Rough figures, taken from calculations and perturbed at random

Calculations on interstitial H diffusion in diamond-cubic C in Fd-3m (charge state -1) with approximate r2SCAN yield a migration barrier in all three dimensions of 2.24 eV. Calculations on interstitial K diffusion in bixbyite In2O3 in Ia-3 (charge state +1) with approximate r2SCAN yield a migration barrier in all three dimensions of 1.79 eV. Calculations on interstitial Ti diffusion in fluorite-type CaF2 in Fm-3m (charge state +2, unpaired electrons: 2) with approximate HSE06 yield a migration barrier in all three dimensions of 3.54 eV. With approximate HSE06, we obtain for interstitial Ca diffusion in wurtzite ZnO in P6_3mc (charge state +2) (remark: In r2SCAN a form with the displaced host atom further from the guest, or the host further rearranged, lies up to 0.3 eV below the lowest compact form) a migration barrier in the (0 0 1) plane of 0.7 eV. Calculations on diffusion of the Ta_Ti-V_Ti complex in C54 TiSi2 in Fddd with approximate r2SCAN yield a migration barrier in all three dimensions of 4.92 eV. Calculations on Al migration by the interstitial mechanism in BAs in F-43m (zinc-blende, charge +1) with approximate r2SCAN (remark: In r2SCAN a form with the displaced host atom further from the guest, or the host further rearranged, lies up to 0.7 eV below the lowest compact form) yield a migration barrier in all three dimensions of 1.18 eV. Calculations on P migration by the interstitial mechanism in YOF in R-3m (rhombohedral, charge +5) with approximate r2SCAN (remark: r2SCAN's barrier changed by -0.77 eV from the smaller supercell to the larger, so it may not be converged in the cell's size; In r2SCAN another form that isn't compact lies up to 0.1 eV below the one that the barrier counts from; In r2SCAN the search met a form with two or more host atoms on other elements' sites, 4.0 eV under the path's top; The r2SCAN search in 96 sites also met a path whose top is at only about 1.8 eV; The lowest form's or the saddle's largest moves, in the smaller cell and then in HSE06, add up to over 0.8 Å, so HSE06's value is less sure) yield a migration barrier in the (0 0 1) plane of 3.16 eV. With approximate HSE06, we obtain for Ga migration by the vacancy mechanism in Si in Fd-3m (diamond-cubic, on Si's site, paired with a vacancy of Si, charge 0, unpaired electrons: 1) a migration barrier in all three dimensions of 1.61 eV. With approximate r2SCAN, we obtain for interstitial Hf diffusion in wurtzite AlN in P6_3mc (charge state +4) (remark: In r2SCAN a form with the displaced host atom further from the guest, or the host further rearranged, lies up to 0.6 eV below the lowest compact form) a migration barrier in the (0 0 1) plane of 2.22 eV. With approximate r2SCAN, we obtain for interstitial Sb diffusion in wurtzite GaN in P6_3mc (charge state -1) (remark: In r2SCAN a form with the displaced host atom further from the guest, or the host further rearranged, lies up to 0.3 eV below the lowest compact form) a migration barrier in the (0 0 1) plane of 2.16 eV. Calculations on N migration by the interstitial mechanism in WS2 in P63/mmc (bulk 2H, charge 0, unpaired electrons: 1) with approximate r2SCAN yield a migration barrier in the (0 0 1) plane of 3.1 eV. With approximate r2SCAN, we obtain for interstitial Cu diffusion in β-Ga2O3 in C2/m (charge state +2, unpaired electrons: 1) a [0 1 0] migration barrier of 0.34 eV.